To the reader: each result here is what a machine-learned model estimates the named functional would give, not a calculation or measurement. Some random noise has been added.

For Va(W)-Ti(i) in 2H-tungsten diselenide (#194), the binding energy (positive if they attract) (between neutral defects) at the ML-HSE06 level of theory is 5.1 eV.
Estimated defect-pair binding energy for H occupying one S site immediately neighbouring a single H atom replacing S in ML WS2 (remark: all defects neutral) (ML-HSE06): about 1.0 eV.
Based on ML-HSE06, the pairing energy (> 0 is attractive) for neutral pair from neutral constituents for a pair made of the tungsten interstitial and bromine at the fluorine position in cubic calcium difluoride is estimated at about -0.2 eV.
Entry for a sulfur–nickel defect pair (S_i–Ni_i) in zircon-type ZrSiO4: ML-HSE06 pair binding energy (> 0 is attractive) for neutral defects = 3.66 eV.
